Calculated results with some random noise added

{"compound": "wurtzite gallium nitride", "space_group": "P63mc, No. 186", "system": "complex of a substitutional S impurity at the N site and a substitutional S impurity at the N site (S_N–S_N)", "method": "approximate HSE06", "association energy for Fermi energy at the valence band edge (positive means attraction) [eV]": -0.32}